Formula & Symmetry & System & Method & Ionization potential (IP) [eV] \\
\hline
tetragonal Mg$_{2}$SnO$_{4}$ (magnesium orthostannate) & #139 & (001)-oriented surface, from the bulk band edges & ML-r2SCAN & 6.26 \\